Note: every value here is a machine-learned estimate of the named method's result; none was calculated or measured. Some random noise has been added.

The entry for Bi(0001) on V-terminated VB₂(0001) (aluminium diboride type) with 13.0 atoms of N per square nanometre where the two meet (remark: this method has passed no lab check, and failed one on pairs that react) records the ML-predicted r2SCAN+rVV10 impurity-modified work of separation as 0.5 J m-2.
For reference, the ML-predicted r²SCAN minimum segregation energy (interface minus semiconductor interior, at the most favourable site) for an interstitial S atom at the interface of Ge(111) with an overlayer of Gd₃Si₅ (remark: an idealized interface) is -4.5 eV.
We report the ML-predicted r²SCAN dopant segregation energy for a substitutional N atom where VSn₂ (relaxed from COD 1528218) meets Ge(111) (remark: an idealized interface) as -2.94 eV.
ML-predicted HSE06 predicts the binding energy (positive if they attract) (between neutral defects) for a N–Al defect pair (N$_{S}$–Al$_{i}$) in zinc-blende ZnS (F$\bar{4}$3m, no. 216) to be 4.8 eV.
Note that the ML-predicted r2SCAN+rVV10 relaxed separation work for a layer of Sn(100) on a substrate of HfSi₂(111) (C49 type) with 3.5e14 O atoms per square centimetre sandwiched between them (remark: this method has passed no lab check, and failed one on pairs that react) is 1.01 J m-2.
What does ML-predicted r²SCAN give for the segregation energy (dopant energy at the best interface site minus that inside the semiconductor) of S at a site normally held by Ge at the interface of Ge(001) with an overlayer of Ta₅Si₃ (remark: an idealized interface)? -3.62 eV.
Based on ML-predicted r2SCAN+rVV10, the separation energy per unit area (after relaxation, impurity kept on the side that minimizes the energy) for Ru(0001) deposited over 9.1e14 atoms/cm² of O on BaSO₄(100) (baryte type) (remark: this method failed a lab check: a work of adhesion's change between two substrates) is estimated at 0.5 J m-2.
Next is the W interstitial where PdGe (MnP type) meets Ge(001) (remark: an idealized interface), where ML-predicted r²SCAN puts the interfacial dopant segregation energy at about -2.38 eV.
What does ML-predicted HSE06 give for the interstitial-to-cluster binding energy of the Ti interstitial held at a cluster of two Ge substituted next to a vacancy in Si (remark: all defects neutral)? 2.8 eV.
The binding energy of the complex (neutral defects, positive if bound) that ML-predicted HSE06 assigns to a vacancy of Zn next to Sb on Zn's site in wurtzite ZnO (P63mc) is about 4.2 eV.
